film of crystalline TiTaN₂ on a-HfO₂, with 2 interfacial O atoms per nm² | ML-r2SCAN (remark: a learned potential made the glass) | unrelaxed work of separation 3.57 J/m²
Ni3Y on amorphous Al2O3 | ML-r2SCAN (remark: a learned potential made the glass) | unrelaxed work of separation 2.44 J/m²
film of Ni₃Zr on a-SiO₂ | ML-r2SCAN (remark: a learned potential made the glass) | unrelaxed work of separation 1.35 J/m²
film of BeTi on a-Al₂O₃ | ML-r2SCAN (remark: a learned potential made the glass) | unrelaxed work of separation 3.61 J/m²
film of Sb₃Ru on a-HfO₂ | ML-r2SCAN (remark: a learned potential made the glass) | unrelaxed work of separation 0.21 J/m²
film of crystalline Ta₃Zn on a-ZrO₂, with 2 interfacial O atoms per nm² | ML-r2SCAN (remark: a learned potential made the glass) | unrelaxed work of separation 3.70 J/m²
film of crystalline HfNbC₂ on a-HfO₂ | ML-r2SCAN (remark: a learned potential made the glass) | unrelaxed work of separation 1.90 J/m²
film of V₃Pd on a-Al₂O₃, with 2 interfacial O atoms per nm² | ML-r2SCAN (remark: a learned potential made the glass) | unrelaxed work of separation 2.37 J/m²
film of crystalline FeC on a-Al₂O₃ | ML-r2SCAN (remark: a learned potential made the glass) | unrelaxed work of separation 1.11 J/m²
film of Ir₃Zr on a-HfSiO₄ | ML-r2SCAN (remark: a learned potential made the glass) | unrelaxed work of separation 1.77 J/m²
Sr on amorphous Al2O3 | ML-r2SCAN (remark: a learned potential made the glass) | unrelaxed work of separation 2.55 J/m²
film of crystalline Mo₃ScN₄ on a-Al₂O₃, with 4.5 interfacial O atoms per nm² | ML-r2SCAN (remark: a learned potential made the glass) | unrelaxed work of separation 3.39 J/m²